Properties predicted by machine learning for materials that may not exist.

[ML-r²SCAN] monoclinic TaTiN3 (space group C2/c, monoclinic), neutral V_N, nitrogen-rich environment: formation enthalpy = 2.19 eV
[ML-r2SCAN+rVV10] orthorhombic KTe3 (space group Cmcm, orthorhombic), neutral V_Te, tellurium-rich environment: formation enthalpy = 0.45 eV
[ML-r²SCAN] triclinic C9H11Br2NO2 (space group P-1, triclinic), neutral V_C, carbon-rich environment: formation enthalpy = 0.35 eV
[ML-r²SCAN] orthorhombic CuLi4NBr2 (space group Immm, orthorhombic), neutral V_Br, bromine-rich environment: formation enthalpy = 4.05 eV
[ML-r²SCAN] trigonal B2WO6 (space group P3_1, trigonal), neutral V_B, boron-rich environment: formation enthalpy = 8.80 eV
[ML-r²SCAN] cubic La2Si2O7 (space group Fd-3m, cubic), neutral V_Si, silicon-rich environment: formation enthalpy = 11.77 eV
[ML-HSE] double perovskite NbGaCa2O6, neutral V_O, oxygen-rich environment: formation enthalpy = 5.85 eV
[ML-HSE06+D3] Cr3InS6 (space group P21/m), neutral S vacancy, S-rich: formation enthalpy = 2.10 eV
[ML-r²SCAN] tetragonal Al6SiPt2Rh3 (space group P4/mbm, tetragonal), neutral V_Si, silicon-rich environment: formation enthalpy = -0.27 eV
[ML-r²SCAN] triclinic Zr3La4O12 (space group P-1, triclinic), neutral V_La, lanthanum-rich environment: formation enthalpy = 12.89 eV
[ML-r²SCAN] monoclinic MgBr2·6H2O (space group C2/m, monoclinic), neutral V_O, oxygen-rich environment: formation enthalpy = 3.53 eV
[ML-r²SCAN] tetragonal Ga3Al4CuBa2 (space group P-4m2, tetragonal), neutral V_Ga, gallium-rich environment: formation enthalpy = 1.50 eV